Estimates, from a fitted model

Columns: ML-estimated dielectric constant; ML-estimated melting point [kelvin]; ML-estimated highest optical phonon frequency [THz]; ML-estimated band-gap energy [eV]
FeAs3O9 is 8.5, 1104, 29.5, 2.9
HfN₄O₁₂ is 5.8, 552, 51.1, 4.7
PbSn₀.₆₃Ti₀.₃₇O₃ is 597, 1480, 21.6, 3.3
TbGd15O24 is 14.4, 2467, 18.0, 5.4
WMoBiNaO₈ is 25.8, 1190, 28.6, 3.0
Nb₃SrNaBa₃O₁₂ is 56, 1805, 25.0, 3.9
Ti₂H₆S₆O is 11.7, 594, 73.4, 2.0
Zn₂DyI₇ is 6.7, 752, 6.29, 3.4
Tb₀.₂₈Pb₀.₇₂FeS₃ (No. 167) is 27.1, 1163, 11.8, 0.72
Na2SrNb4O12 is 53, 1635, 26.7, 3.5
HoBe2F7 is 5.0, 959, 26.5, 10.9
AlMn₂Na₂KO₇ is 9.1, 1418, 23.0, 2.2
Ca0.72Sr0.28MnO3 is 36.3, 1888, 21.8, 1.5
K3Ta3Ge2O13 is 29.6, 1597, 29.4, 4.2
FeCr₃MnSrO₁₁ is 10.1, 1344, 27.1, 1.2
Eu₀.₉₅Al₀.₀₅O₀.₉₆ is 28.9, 2281, 7.92, 1.2